Throughout this document, values are a machine-learned model's estimates of what the named functional would produce, not calculations or measurements. Some random noise has been added.

Here the solute segregation energy (energy with the dopant at its preferred interface site less that with it in the semiconductor) for a single phosphorus atom replacing Si at the junction of Nb₃Ga₂ (relaxed from COD 1523839) and Si (110) (remark: an idealized interface) is given by surrogate r2SCAN as -1.30 eV.
Modelling a vacancy of S next to interstitial Al in 2H-WS2 (P63/mmc) with surrogate HSE06, one finds that the binding energy (positive if they attract) (between neutral defects) is 1.4 eV.
Modelling a complex of an oxygen vacancy and oxygen-site nitrogen in HfZrO4 (hafnium zirconium oxide) (Pc, no. 7, an ordered alloy) with surrogate HSE06, one finds that the pair binding energy for neutral pair from neutral constituents (isolated defects minus complex) is 3.2 eV.
For a missing O atom paired with a Re substitutional on Sr in tetragonal TiSrO$_3$, the surrogate HSE06 complex binding energy (isolated defects minus complex) for neutral defects is 1.3 eV.
When the Au_i defect at the interface of Si (001) with an overlayer of a-Si₀.₇Ge₀.₃O₂ (remark: an idealized interface; a learned potential made the glass) is treated with surrogate r2SCAN, the interfacial segregation energy is -1.9 eV.
The surrogate r2SCAN+rVV10 functional places the work of separation (relaxed separated slabs minus the joined interface, per unit area, with the impurity on its preferred side) for an interface holding 2/3 ML of fluorine between In (101) and C49-structured ZrSi₂ (001) (remark: this method has passed no lab check, and failed one on pairs that react) at 0.69 J m-2.
If surrogate HSE06 is used for the complex formed when the Mn_i defect joins a dopant-vacancy complex of composition P2V in diamond cubic Si (Fd-3m) (remark: all defects neutral), the resulting binding energy of the added interstitial is 3.3 eV.
Applied to Al (001) bonded to Al₂O₃ (0001) (corundum type) with 2.0 atoms/nm² of fluorine in between (remark: this method failed a lab check: a work of adhesion's change between two substrates), surrogate r2SCAN+rVV10 gives the film-substrate work of separation (including relaxation, with the impurity remaining on the surface where it is more stable) as 1.10 J m-2.
If surrogate r2SCAN is used for iron at an interstitial site at the buried interface of Y-covered Ge (001) (remark: an idealized interface), the resulting segregation energy (best interface site versus semiconductor bulk, negative values favour pile-up) is about -2.3 eV.
